Estimated by a model fitted to DFT

Q: What does estimated r²SCAN+rVV10 give for orthorhombic Ir$_3$Si$_4$ (100) on P-Ti$_3$AlC (100)?
A: The work of separation W$_{sep}$ is 3.23 J/m2.

Task: estimate the estimated r²SCAN+rVV10 result for Ag(001) on Zr-ended SrZrO3(010) (orthorhombic perovskite structure) (remark: this method failed a lab check: a work of adhesion's change between two substrates).
Answer: work of separation W$_{sep}$ 0.93 J/m2

Q: What does estimated r²SCAN+rVV10 give for CsCl-type HoRh (111) on cubic TaIr$_3$ (111)?
A: The work of separation W$_{sep}$ is 4 J/m2.

Q: What does estimated r²SCAN+rVV10 give for wurtzite-stannite Cu$_2$MgSiS$_4$ (010) on orthorhombic Rb$_2$PtS$_2$ (001)?
A: The work of separation W$_{sep}$ is 0.38 J/m2.

Task: estimate the estimated r²SCAN+rVV10 result for Pm-3m YbIn(111) on Im-3m W(110).
Answer: work of separation W$_{sep}$ 3.01 J/m2

Q: What does estimated r²SCAN+rVV10 give for tetragonal TiAl$_3$ (001) on orthorhombic perovskite NaMgF$_3$ (101) (remark: this method failed a lab check: work of separation)?
A: The work of separation W$_{sep}$ is 1.01 J/m2.

Task: estimate the estimated r²SCAN+rVV10 result for tetragonal Ti$_2$N (110) on orthorhombic KAuO$_2$ (011) (remark: this method failed a lab check: work of separation).
Answer: work of separation W$_{sep}$ 6.84 J/m2

Q: What does estimated r²SCAN+rVV10 give for tetragonal TiAl (001) on hexagonal Mn$_5$Ge$_3$ (10$\bar{1}$0)?
A: The work of separation W$_{sep}$ is 3.83 J/m2.

Task: estimate the estimated r²SCAN+rVV10 result for hexagonal LaZn$_5$ (0001) on cubic ZrRh$_3$ (111).
Answer: work of separation W$_{sep}$ 3.91 J/m2

Q: What does estimated r²SCAN+rVV10 give for inverse perovskite Ti$_3$AlN (110) on body-centered cubic Mo (100)?
A: The work of separation W$_{sep}$ is 4.86 J/m2.

Task: estimate the estimated r²SCAN+rVV10 result for R-3 ZnPtF6(01-12) on P2/c InTaO4(110).
Answer: work of separation W$_{sep}$ 0.72 J/m2

Q: What does estimated r²SCAN+rVV10 give for monoclinic Nb$_6$C$_5$ (110) on tetragonal Ta$_4$N$_5$ (100)?
A: The work of separation W$_{sep}$ is 2.84 J/m2.